Estimates, from a fitted model

Columns: ML-estimated thermal conductivity k [W/(cm K)]; ML-estimated Young modulus [GPa]; ML-estimated characteristic Debye temperature [K]
VAlCl2 0.0269 50 274
NaGe2P3 0.059 53 308
CoTaSi (F-43m) 0.108 340 473
CaB5H17 0.0377 19 369
Au3ErSr4O10 0.0152 110 311
K2B8O13 0.0402 60 456
CuBiOCl2 0.0079 54 213
Ni2Ga7Te2 0.249 79 249
Ir2Li3Br9 0.0123 25 149
CuNi(CO3)2 0.050 140 513
BaBHO3 0.0223 61 317
CoInGd 0.077 100 248
BaIN3 0.0162 35 195
AgEuMo2O8 0.0216 80 304
Cu4Hf2S6Si2Sn 0.0121 90 286
VK3Te4 0.0075 14 126